Values estimated by a neural network for real and hypothetical materials (not simulated directly)

formula	space group	theory	maximum Drude plasma frequency [eV]
Pd₈P₂O	C2/m	ML-r2SCAN	4.2
AuNiO2	P-3m1	ML-r2SCAN+U	4.6
MgSn₃Al	Pma2	ML-r2SCAN	6.5
Ba₂PtAuFe	P2₁/m	ML-r2SCAN	2.5
ZrNbCu₂Ge₄	P4mm	ML-r2SCAN	3.4
CaPt₃	R3̄m	ML-r2SCAN	4.0
Zr₂Zn₁₆Al	R3m	ML-r2SCAN	4.1
Y₂Co₃CuAu₄	P4̄m2	ML-r2SCAN	3.5
CaCuOSe	P4/nmm	ML-r2SCAN	3.2
SrZn₂In	Pmma	ML-r2SCAN	5.8
Ni₃CoN₄	Pm	ML-r2SCAN	3.2
SrScAl₂Si₂	Amm2	ML-r2SCAN	4.0
MnRhSe4	P2/m	ML-r2SCAN+rVV10	3.3
YSc5Pd4	P4/mmm	ML-r2SCAN	5.1
ScYSb	P4/nmm	ML-r2SCAN+rVV10	3.1
FeZn6Al5	Cmmm	ML-r2SCAN	5.4